Predictions of a model fitted to DFT for known or invented materials (not first-principles results).

When gallium-tellurium-sulfur glass (21 at.% Ga, 34 at.% Te and 45 at.% S) is calculated with ML-r2SCAN with HSE06's shift (remark: a learned potential made the glass; this method failed a lab check), the predicted Tauc optical gap is 0.77 eV.
We ran ML-r²SCAN on cubic H (Fd-3m) and found that its εs is 7.6.
When trigonal Ge1 Te3 Y1 (P-31c) is calculated with ML-r2SCAN and r2SCAN+rVV10, the εs is 12.6.
When orthorhombic Ga1 La2 Si3 (Fmmm) is calculated with ML-r²SCAN, the ωp is 4.34 eV.
When orthorhombic H8 K2 Mg3 (Cmce) is calculated with ML-r²SCAN, the predicted bandgap is 3.81 eV.
When cubic Au2 La1 Sn1 (Fm-3m) is calculated with ML-r²SCAN, the predicted bandgap is 0.00 eV.
When the (100) surface of monoclinic Hf2 S5 Se1 (Pm) is calculated with an ML model of the study of adsorption in HSE06 (starting from r2SCAN+rVV10's structures), the sulfur adsorption energy calculated with the HSE06 hybrid functional is 1.11 eV.
When the (111) surface of orthorhombic Hf1 O4 Zn2 (Pbcn) is calculated with ML-r2SCAN+U+rVV10, the E_vac − E_VBM is 6.27 eV.
We ran ML-r²SCAN on tetragonal B3 Os2 Re7 Rh14 Ti21 (I4/mmm) and found that its predicted bandgap is 0.00 eV.
We ran ML-r2SCAN+rVV10 on monoclinic Ca1 I24 Pb3 Sr8 (P21/c) and found that its K0 is 18.1 GPa.
When diamond(001) with an YGa overlayer is calculated with ML-r2SCAN with HSE06 band edges (remark: this method failed a lab check), the Ec − EF at the interface is 4.24 eV.
We ran ML-r2SCAN+rVV10 on orthorhombic Cd1 Cu1 Ga3 Se6 (C222) and found that its effective mass of a hole (m*h) is 1.03 m_0.
We ran ML-r²SCAN on Si16.3Ti12.5Al3.1Zn2.8O65.2 glass (remark: a learned potential made the glass) and found that its dielectric constant κ (static) is 8.8.
We ran ML-r²SCAN on amorphous Si60Ca25Na8Mg7 oxide (remark: a learned potential made the glass) and found that its dielectric constant κ (static) is 6.94.
We ran ML-HSE on orthorhombic Ag2 Ba1 Nb2 O7 (Imm2) and found that its electronic dielectric constant is 5.05.
We ran ML-r2SCAN+rVV10 on Pt(100)/single-layer PdS2 and found that its work per unit area to rigidly separate the interface is 1.92 J/m2.
We ran ML-r2SCAN+rVV10 on triclinic C12H8ClCuN2 (P-1) and found that its effective mass of a hole (m*h) is 11.3 m_0.
We ran ML-r2SCAN+rVV10 on AlIrO3 (R-3) (at 300 K) and found that its κL (isotopically pure) is 36 W m-1 K-1.
We ran ML-r²SCAN on RbVWO6 (I213) and found that its effective mass of a hole (m*h) is 4.2 m_0.
When Bi2TeO6(010) with a SrGeO3(10-1) overlayer is calculated with ML-r2SCAN+rVV10 with HSE06 band edges, the VBM of SrGeO3 relative to Bi2TeO6 is -0.77 eV.
When the (011) surface of orthorhombic Bi2 O6 Te1 (Ccce) is calculated with ML-r²SCAN, the specific surface energy is 0.62 J/m2.
When the (12-31) surface of hexagonal F2 Nd2 O1 Se1 (P63/m) is calculated with ML-r2SCAN+rVV10, the specific surface energy is 0.92 J/m2.
When rhombohedral Mg3 O7 Sr4 (R-3m) is calculated with ML-HSE, the εs is 18.2.
When the (10-14) surface of Ce5Fe2B6 (R-3m) is calculated with ML-r²SCAN, the specific surface energy is 1.39 J/m2.
We ran ML-r²SCAN on germanium-arsenic-selenium glass (23 at.% Ge, 44 at.% As and 33 at.% Se) (remark: a learned potential made the glass) and found that its dielectric constant κ (static) is 13.4.
We ran ML-r²SCAN on orthorhombic Nb1 Ta14 W1 (Cmmm) and found that its ωp is 6.89 eV.
When substitutional Se on the Sb site (Se_Sb) in orthorhombic Ca5 Ga2 Sb6 (Pbam) (defect formation energy minimized over growth conditions) is calculated with ML-r2SCAN+rVV10 with HSE06 band edges (remark: further charges may be stable), the defect formation energy at mid-gap is 1.11 eV.
When BaMg9Pt2 (I41/amd) is calculated with ML-GGA-PBEsol, the predicted bandgap is 0.00 eV.
When substitutional S on the N site (S_N) in cubic B1 N1 (F-43m) is calculated with ML-r²SCAN (remark: further charges may be stable), the (0/+) charge transition level above the VBM is 5.35 eV.
When the (01-12) surface of Cs3TlAt4 (R-3m) is calculated with ML-r2SCAN+rVV10, the E_vac − E_VBM is 4.99 eV.
We ran ML-r2SCAN+rVV10 on monoclinic Bi1 K1 Mo1 O8 W1 (C2) and found that its effective mass of a hole (m*h) is 2.43 m_0.
When an InP/In0.4375Ga0.5625As0.4375Sb0.5625 heterostructure, pseudomorphic on In0.5625Al0.4375As(110) is calculated with ML-HSE06 + SOC (remark: this method failed a lab check), the VBM of InP relative to In0.4375Ga0.5625As0.4375Sb0.5625 is -1.06 eV.